Please note that all values here are machine-learned estimates of the indicated method's results, not actual calculations or measurements. Some random noise has been added.

Here the interfacial segregation energy for the Cl_i defect at the plane of contact between Ga and Si(110) (remark: an idealized interface) is given by ML-estimated r2SCAN as -2.69 eV.
ML-estimated r2SCAN dopant segregation energy (best interface site relative to the semiconductor interior, negative if the interface is preferred) for a substitutional B atom in the interfacial region of amorphous Sc0.9Hf0.1O1.55/Si(001) (remark: an idealized interface; a learned potential made the glass): -0.2 eV.
For a substitutional Ga atom in the interfacial region of YGa2/Si(111) (remark: an idealized interface), ML-estimated r2SCAN gives the minimum segregation energy (interface minus semiconductor interior, at the most favourable site) as -1.13 eV.
For the solute segregation energy (energy with the dopant at its preferred interface site less that with it in the semiconductor) of interstitial Sc at the buried interface of amorphous Y2Zr2O7-covered Si3Ge(001) (remark: an idealized interface; a learned potential made the glass), ML-estimated r2SCAN yields about -3.2 eV.
With ML-estimated r2SCAN, the segregation energy per atom (most stable interface position minus a position inside the semiconductor) for an interface between NiSi (MnP type) and Ge(110) containing the Au_i defect (remark: an idealized interface) is -2.6 eV.
In this work, the energy of segregation (dopant at the optimal interface site minus dopant in the semiconductor) for a single Mo interstitial at the interface of WNi4 (relaxed from COD 1523560) on Si(111) (remark: an idealized interface) at the ML-estimated r2SCAN level is -2.4 eV.
At the ML-estimated r2SCAN level, the segregation energy (negative when the best interface site is more stable than a site inside the semiconductor) for one Zn atom in an interstitial position at the boundary between Ge(110) and a film of Ni3Ge (Cu3Au type) (remark: an idealized interface) is about -2.5 eV.
We report the ML-estimated r2SCAN dopant segregation energy (best interface site relative to the semiconductor interior, negative if the interface is preferred) for the Ti_i defect placed at the LaSi-on-Ge(110) interface (remark: an idealized interface) as about -2.95 eV.
